Machine-learning estimates, not calculations

estimated HSE06 predicts that the Lu-La pair (Lu$_{\mathrm{Hf}}$–La$_{\mathrm{Hf}}$) in HfO$_2$ (hafnium oxide) (space group #29) (remark: shallow levels aren't counted) has a charge-state transition level (+1/+2) referenced to the VBM of 0.42 eV.